Estimated by a model fitted to DFT

cubic Y2O3 (Ia-3), complex of the Mg_Y substitutional defect and a vacant Y site at nearest-neighbour separation | estimated HSE06 | complex binding energy for total charge 0 1.27 eV
4H-SiC, nearest-neighbor pair of an extra, interstitial N atom and a Be atom occupying a Si site | ML-HSE06 | equilibrium binding energy at the valence band's top 3.29 eV
zinc-blende SiGe (F-43m), Ba on Si's site next to interstitial H, an ordered alloy | surrogate HSE06 | binding energy (positive if they attract) (between neutral defects) 1.32 eV
monoclinic ZrO2, complex of a Ca_Zr substitution and Mg at a Zr site | ML-HSE06 | stabilization energy of the pair in Ca_Zr(0) + Mg_Zr(0) → Ca_Zr–Mg_Zr(0) 0.97 eV
wurtzite GaN, O at a N site next to an extra, interstitial Ga atom | surrogate HSE06 | binding energy at E_F = the conduction band's bottom 0.82 eV
β-Si3N4, C_Si-Li_i complex | ML-estimated HSE06 | binding energy for all-neutral constituents 2.87 eV
baddeleyite-type HfO2, nearest-neighbor pair of substitutional rhenium on the hafnium sublattice and a magnesium atom occupying a hafnium site | estimated HSE06 | energy lowering upon pairing, Mg_Hf(-2) + Re_Hf(-1) → Mg_Hf–Re_Hf(-3) -0.27 eV
quartz-type GeO2, complex of F at an interstitial site and substitutional Te on the O site at nearest-neighbour separation | estimated HSE06 | binding energy at E_F = the conduction band's bottom 0.74 eV
zinc-blende ZnSe, Ge_Zn substitution next to a Sn atom occupying a Zn site | ML-estimated HSE06 | complex binding energy for total charge +4 -1.35 eV
diamond cubic Si (Fd-3m), substitutional palladium on the silicon sublattice beside boron in place of one silicon atom | ML-estimated HSE06 | binding energy when E_F lies at the valence band's top 0.71 eV
Hf0.5Zr0.5O2 in hafnia's polar orthorhombic form, with Hf and Zr in alternate (001) planes, nearest-neighbour configuration of Mg substituting for Zr and a single P atom replacing O | ML-predicted HSE06 | defect-pair binding energy for Mg_Zr(-2) + P_O(+1) → Mg_Zr–P_O(-1) 0.95 eV
zinc-blende AlAs, Te on As's site next to Zn on Al's site | ML-estimated HSE06 | charge-neutral pair binding energy 2.68 eV